These calculated values have been blurred a little, so none is exact.

Within approximate r2SCAN, the migration barrier E_m in the [1 -1 1] direction for Cl diffusing interstitially in garnet Al₅Y₃O₁₂ (q = -1) (remark: In r2SCAN a form with the displaced host atom further from the guest, or the host further rearranged, lies up to 0.7 eV below the lowest compact form) comes to 0.70 eV.
The short answer is that the approximate HSE06 segregation energy E_seg from the Si₀.₂₅Ge₀.₇₅ interior for the Ge/Si₀.₂₅Ge₀.₇₅(001) heterojunction with an interfacial Ge or Si atom replaced by Te (at a coverage of 1.59 × 10¹⁴ atoms cm⁻²) (remark: the alloy is an ordered stand-in) is -0.01 eV.
The approximate r2SCAN data give the binding energy of the complex (N_{O}⁰ + N_{O}²⁺ ⇌ (N_{O}-N_{O})²⁺, positive if bound) for a N atom occupying an O lattice site complexed with a N atom occupying an O lattice site in ZnGaInO₄ (P2/m, atomically ordered alloy) (remark: the host may rearrange around N_O(+2)) as 2.6 eV.
Approximate r2SCAN+rVV10 with HSE06 band edges | the orthorhombic silicon diselenide (100)/hexagonal tungsten diselenide (0001) heterointerface | conduction band lineup (film measured from the substrate) | about 0.51 eV
Note on R-3m Bi2Te2Se(0001) on C2/m Ga4GeO8(20-1): conduction band lineup (film measured from the substrate) with approximate r2SCAN+rVV10 with HSE06 band edges is 0.18 eV.
This section concerns a C atom occupying an Al lattice site complexed with a Zn atom occupying an Al lattice site in alpha-Al₂O₃ (remark: C_Al–Zn_Al(-3) has rearranged away from the named sites; the host may rearrange around C_Al–Zn_Al(-3)), whose (3-/2-) level relative to the valence band maximum in approximate HSE06 is 6.3 eV.
The approximate r2SCAN prediction for the binding energy of the complex (In_{Sn}⁻ + N_{O}⁻ ⇌ (In_{Sn}-N_{O})²⁻, positive if bound) of an In atom occupying a Sn lattice site complexed with a N atom occupying an O lattice site in alpha-SnO (P4/nmm) is about 0.12 eV.
The conduction band lineup (second layer measured from the first layer) for Si₀.₄₆₈₇₅Ge₀.₅₃₁₂₅/Si₀.₂₅Ge₀.₇₅, (110) orientation, at the in-plane lattice constant of Si₀.₅Ge₀.₅, according to approximate HSE06 with spin–orbit coupling, is 0.20 eV.
This section concerns tetragonal lanthanum copper oxysulfide (001) grown on orthorhombic strontium hafnate (010), whose W_sep in approximate r2SCAN+rVV10 is about 1.7 J m⁻².
Using approximate r2SCAN, we find that the activation energy for diffusion for V_{Nb}-mediated Co_{Nb} diffusion in bcc Nb is 3.74 eV.
For a system consisting of B at a substitutional site complexed with Si at a substitutional site in diamond (C), the approximate HSE06 (-/0) level's depth below the conduction band minimum is 3.98 eV.
Approximate HSE06 with spin–orbit coupling predicts the valence band lineup (first layer measured from the second layer) for Hg₀.₃₁₂₅Zn₀.₆₈₇₅Se₀.₆₈₇₅Te₀.₃₁₂₅/Hg₀.₁₈₇₅Zn₀.₇₅Cd₀.₀₆₂₅Te, (001) orientation, at the in-plane lattice constant of CdSe₀.₈₇₅Te₀.₁₂₅ to be about -0.26 eV.
If approximate r2SCAN+rVV10 with HSE06 band edges is used for palladium(111) bonded to polar orthorhombic hafnia-structured hafnium oxide (110), the resulting n-type SBH is 3.40 eV.
Note that the approximate HSE06 binding energy of the complex (neutral pair from neutral constituents, positive if bound) for an O atom occupying an As lattice site complexed with a Te atom occupying an As lattice site in ZB GaAs (remark: the host may rearrange around O_As–Te_As(0)) is 0.9 eV.
For Se in place of Ge or Si at the interface of Ge on Si(001) (1.69×10¹⁴ per cm²), the E(impurity at interface) − E(impurity in bulk Si) at the approximate r2SCAN level of theory is about 0.0 eV.
When F migration by the interstitial mechanism in InGaZnO4 (P2/m, ordered crystalline, charge -1) is treated with approximate r2SCAN, the migration barrier E_m in the [0 1 0] direction is 0.60 eV.
Within the approximate HSE06 approximation, the metastable (3-/2-) level's depth below the conduction band minimum for a N atom occupying an O lattice site complexed with the Ga vacancy in ZnGaInO₄ (P2/m, atomically ordered alloy) takes the value 0.88 eV.
With approximate r2SCAN, the binding energy of the complex (Al_{Hf}⁰ + Cuᵢ²⁺ ⇌ (Al_{Hf}-Cuᵢ)²⁺, positive if bound) for an Al atom occupying a Hf lattice site complexed with Cu in an interstitial position in monoclinic HfO₂ (P2₁/c) is 1.73 eV.
